Compound  Space group  Case  Functional  Remark  Result
TmPtGa  P-62m  Pt migration by the interstitial mechanism, path: the easiest  ML-r²SCAN on a learned potential's paths  -  migration barrier 0.8 eV
Bi4Hf3Ir4  I-42m  Bi vacancy (V_Bi), optimal growth conditions for forming the defect  ML-r²SCAN with HSE06 band edges  further charges may be stable  formation energy with Fermi level in mid gap 4.1 eV
Mn3Fe2Si3  P63/mcm  -  ML-r2SCAN  without LO-TO splitting  top optical phonon 447 cm⁻¹
face-centered cubic Pt  -  dilute Ni impurity  ML-r2SCAN  -  heat of solution from its element -0.4 eV
AuIn5Te8  C2  -  ML-r²SCAN+rVV10  -  hole mass 0.5 m_e
In11N12Y  Pmc21  -  ML-r²SCAN+rVV10  -  mean electron mass 0.09 electron masses
Al7Ti  Im-3m  (211) surface  ML-RPBE  -  adsorption energy of O by RPBE -1.7 eV
C3H5KO4  P21/c  -  ML-r²SCAN+rVV10  -  energy of formation -1.0 eV per atom
P4/nmm HfSiS(001) on Pmc21 InGaN2(110) [wurtzite (10-10)], fit 4  -  -  ML-r²SCAN+rVV10 with HSE06 band edges  this method failed a lab check  electron barrier 0.0 eV
ScSi2  I41/amd  -  ML-r²SCAN+rVV10  -  estimated band gap 0.0 eV
GaN/a-Sc0.9Hf0.1O1.55 interface  -  -  ML-r²SCAN with hybrid band edges  a learned potential made the glass; this method failed a lab check  electron barrier 1.7 eV
Na3O6Sr2Ta  Fddd  (011) surface  ML-r²SCAN+rVV10  -  ionization potential 3.8 eV
In0.25Ga0.75Sb–AlP0.25Sb0.75 heterointerface on AlSb(001)  -  -  ML-HSE06+SOC  this method failed a lab check  hole barrier from the first layer into the second 0.5 eV
Ca2Se4Ti  Pbca  Ge incorporated on the Se sublattice (Ge_Se)  an ML model of the study of a defect (r²SCAN+rVV10, against HSE06's band edges)  further charges may be stable  defect's formation energy in mid-gap, under the growth that favours it 2.3 eV
KNa4AsS4  P21  interstitial S, in the growth that favours it most  ML-r²SCAN with HSE06 band edges  further charges may be stable  formation energy with Fermi level in mid gap 0.9 eV
a-ZrO2 covered by YMo  -  -  ML-r2SCAN  a learned potential made the glass  unrelaxed work of separation 3.9 J/m²